Surrogate-model predictions

{"formula": "baddeleyite-type HfO2", "case": "vacancy of O next to interstitial Fe", "xc": "ML-estimated HSE06", "association energy for v_O(+2) + Fe_i(+3) → v_O–Fe_i(+5) [eV]": -1.03}
{"formula": "diamond", "case": "Sn-on-C substitution paired with interstitial Li at nearest-neighbour distance", "xc": "ML-predicted HSE06", "binding energy (positive if they attract) (Sn_C(0) + Li_i(-1) → Sn_C–Li_i(-1)) [eV]": 2.39}